# A fitted model's guesses (not first-principles results)

With ML-r2SCAN and r2SCAN+rVV10, we obtain for monoclinic C5H10Br2O2 (P21/c) a static dielectric constant ε0 of 3.8.

Calculations on a-B0.53Si0.4Ti0.07O1.735 with ML-r2SCAN+rVV10 (remark: a learned potential made the glass) yield a Young's modulus (Y) of 39 GPa.

Calculations on tin selenide monolayer contacted by silver(100) with ML-r2SCAN+rVV10 yield an unrelaxed W_sep of 0.9 J m-2.

With ML-r2SCAN, we obtain for O and Al on each other's sites in Ca4Al6O13 (I-43m) (charge: 0) an energy required to interchange two atoms on nearby lattice sites of 9.9 eV.

With ML-r2SCAN, we obtain for phosphorus dissolved at low concentration in tetragonal elemental silicon (I41/amd) a solution enthalpy referenced to the pure solute element of 0.0 eV.

Calculations on the trigonal W12Al57Ir3B (0001) surface (P31m) with ML-r2SCAN yield a ΔE_NH3* (r2SCAN) of -1.2 eV.

With ML-HSE06+SOC, we obtain for the Ga0.5In0.5As/Cd0.5625Mg0.4375S0.0625Se0.9375 interface grown on GaAs(110) (remark: this method failed a lab check) a band offset CBM(Cd0.5625Mg0.4375S0.0625Se0.9375) − CBM(In0.5Ga0.5As) of 0.1 eV.

With ML-r2SCAN+rVV10, we obtain for cesium hexachloroplumbate(IV) (100) [Fm-3m] with a potassium oxide (110) [Fm-3m] overlayer (remark: this method failed a lab check) a separation work of 0.5 J m-2.

Calculations on monoclinic Ca3LuTi4O12 (Pm) with ML-r2SCAN+U yield a bare plasma frequency ωpl of 1.9 eV.

Calculations on Y3RhB7 (Cmcm) with ML-r2SCAN yield a bare plasma frequency ωpl of 2.2 eV.

With ML-r2SCAN, we obtain for the (110) surface of Bi2MoTe2 (Pmm2) an electron work function of 4.3 eV.

Calculations on MoZr2O6 (P-1) with ML-r2SCAN+U yield a G of 109 GPa.

Calculations on the (011) surface of OsAs2Se (P1) with ML-r2SCAN+rVV10 yield an E_surf of 1.2 J m-2.

With ML-r2SCAN, we obtain for hexagonal Sc3CaAlS7 (P63) a me* of 1.6 m₀.

Calculations on monoclinic Y2CuSi2O8 (Cm) with ML-HSE06 yield an estimated energy gap of 4.0 eV.

With ML-r2SCAN+rVV10 with HSE06 band edges, we obtain for ZrMo2(111) [Fd-3m]/barium oxide (100) [Fm-3m] (remark: this method failed a lab check) an Ec − EF at the interface of 0.2 eV.

With ML-RPBE, we obtain for the monoclinic Be19SiS19 (11-1) surface (C2) an E_ads(N) from RPBE of -0.1 eV.

Calculations on a-Co73Si10Te17 with ML-r2SCAN (remark: a learned potential made the glass) yield a formation energy of 0.1 eV/atom.

With ML-r2SCAN, we obtain for La and Ta on each other's sites in La3TaO7 (Cmcm) (charge: 0) an energy required to interchange two atoms on nearby lattice sites of 2.4 eV.

With ML-r2SCAN, we obtain for arsenic dissolved at low concentration in face-centered cubic platinum a solution enthalpy referenced to the pure solute element of 0.2 eV.

With ML-HSE06, we obtain for the orthorhombic LaZr2F11 (110) surface (Ibam) (from the bulk band edges) an E_vac − E_VBM of 11.8 eV.

With ML-HSE06, we obtain for Br on Te's site in Cs2Te3 (Cmc21) (remark: further charges may be stable) an acceptor ionization energy (0/-) of 1.0 eV.

Calculations on the tetragonal Zr5Sb3 (103) surface (I4/mcm) with ML-r2SCAN+rVV10 yield an electron work function of 3.8 eV.

With ML-r2SCAN, we obtain for orthorhombic Ca2Sc2O5 (Pbam) a static dielectric constant ε0 of 17.

Calculations on the Al0.3125Ga0.6875As0.75Sb0.25/indium phosphide interface grown on InP(001) with ML-HSE06+SOC (remark: this method failed a lab check) yield a band offset VBM(Al0.3125Ga0.6875As0.75Sb0.25) − VBM(InP) of 0.6 eV.

With ML-r2SCAN, we obtain for RbH3Ta4O12 (P1) an effective mass of holes of 5 m₀.

Calculations on cubic Rb2NaIrF6 (Fm-3m) with ML-r2SCAN yield an estimated energy gap of 2.9 eV.

With ML-r2SCAN with HSE06 band edges, we obtain for the aluminum nitride (000-1)/ZrIr2 interface (remark: this method failed a lab check) an Ec − EF at the interface of 1.7 eV.

With ML-r2SCAN+rVV10, we obtain for amorphous Sr69Al31 oxide (remark: a learned potential made the glass) a Young's modulus (Y) of 65 GPa.

Calculations on Ba8ZnN2 (C2/m) with ML-r2SCAN yield a mean linear CTE at 300 K of 20 ppm/°C.

With ML-HSE06, we obtain for monoclinic Tm2ZrO5 (C2/m) (remark: 4f levels left out) an estimated energy gap of 5.4 eV.

With ML-r2SCAN, we obtain for orthorhombic PrBNi2In (Cmmm) a G of 48 GPa.